crystal, symmetry, method, remark, result
Lu2STe2, R-3m, ML-HSE06, -, estimated band gap 1.31 eV
Y2Mn2Ge3, Cmcm, ML-r²SCAN, -, estimated band gap 0.00 eV
Li3BaHoO4, P-42m, ML-HSE06, 4f levels left out, estimated band gap 4.98 eV
"Ba2ZnAs2(010)/AlP(111)A, coincidence cell 2", -, ML-r2SCAN+rVV10 with HSE06 band edges, -, valence offset (film less substrate) 0.78 eV